Estimates for ideal, clean interfaces

| formula | functional | remark | interfacial work of separation [J m⁻²] |
|---|---|---|---|
| CdP$_{2}$ (100) on cubic PbTiO$_{3}$ (110) | estimated r2SCAN+rVV10 | - | 0.9 |
| GaP (100) on Cu$_{2}$ZnSnS$_{4}$ (100) | estimated r2SCAN+rVV10 | - | 2.9 |
| Pm-3m Ca3SnO(100) on F-43m Li2AgSb(110) | estimated r2SCAN+rVV10 | - | 0.8 |
| V$_{2}$C (010) on MgV$_{2}$O$_{6}$ (001) | estimated r2SCAN+rVV10 | this method failed a lab check: work of separation | 2.5 |
| TbMg (100) on MnTiO$_{3}$ (01-12) | estimated r2SCAN+rVV10 | this method failed a lab check: work of separation | 3.1 |
| TeO$_{2}$ (110) on PrBr$_{3}$ (10-10) | estimated r2SCAN+rVV10 | - | 0.2 |
| ZrSiS (001) on tetragonal HfO$_{2}$ (001) | estimated r2SCAN+rVV10 | this method failed a lab check: work of separation | 1.8 |
| Nb$_{6}$C$_{5}$ (11-1) on Mg (10-10) | estimated r2SCAN+rVV10 | - | 3 |
| IrO$_{2}$ (110) on CsHgF$_{3}$ (100) | estimated r2SCAN+rVV10 | this method failed a lab check: work of separation | 1.7 |
| hexagonal Co (10-11) on CrB$_{4}$ (001) | estimated r2SCAN+rVV10 | - | 4.7 |
| TiRe (111) on CuAl$_{2}$ (101) | estimated r2SCAN+rVV10 | - | 5 |
| ScAuSn (110) on SnTe (100) | estimated r2SCAN+rVV10 | - | 1.4 |